Values estimated by a neural network.

When Sn6B2NSe3 (space group C2/m) is calculated with ML-DFT (r2SCAN), the Re ε_r at 633 nm wavelength is 8.6.
When FrK3Na4Tc3H29 (space group Pca2_1) is calculated with ML-r²SCAN + SOC, the VB spin-splitting coefficient α is 0.0797 eV Å.
When GeTe2 (space group Fdd2) is calculated with ML-r²SCAN+rVV10 and r²SCAN, the IR intensity of the most intense mode is 114 km/mol.
When ZnAuTe2 (space group Cccm) is calculated with ML-DFT (r2SCAN), the 650 nm reflectance is 28.8 %.
When MgTa3Zn2AsO13 (space group I4/mcm) is calculated with ML-DFT (r2SCAN), the net magnetic moment μ is 0.000 μ_B/atom.
We ran ML-r²SCAN+rVV10 on RbCdAuS2 (space group Pcca) and found that its elastic tensor component C33 is 38 GPa.
We ran ML-DFT (r2SCAN) on BaY2PtO6 (space group P21/c) and found that its predicted minimum direct band gap is 2.49 eV.
We ran ML-DFT (r2SCAN) on LiNi2 (space group P6_3/mmc) and found that its largest local moment is 0.48 Bohr magnetons.
When CaRu4P12 (space group Im-3) is calculated with ML-DFT (r2SCAN), the density of states at the Fermi level is 0.241 per eV per atom.
We ran ML-DFT (r2SCAN) on Sc2ZnTe (space group Cmcm) and found that its 650 nm reflectance is 43.0 %.
We ran ML-DFT (r2SCAN) on Nb3AlZn3Co3Pt2 (space group P-3m1) and found that its bandwidth of spin-wave excitations is 193 meV.
We ran ML-DFT (r2SCAN) on PrBi2O4Cl (space group P4/mmm) and found that its F_vib(1000 K) is -327 meV per atom.
When NiRhPt (space group Cm) is calculated with ML-DFT-PBEsol, the elastic modulus is 299 GPa.
When MgTiIrPt (space group I-4m2) is calculated with ML-DFT (r2SCAN), the elastic tensor component C13 is 150 GPa.
We ran ML-DFT-PBEsol on IrAuSi (space group P4mm) and found that its crystal density is 15.3 g/cm³.
When Sr2Pd4ZnAl3 (space group P4/mmm) is calculated with ML-DFT (r2SCAN), the absorption cross section per unit volume of a small sphere in water from 400 to 700 nm is 34.4 μm²/μm³.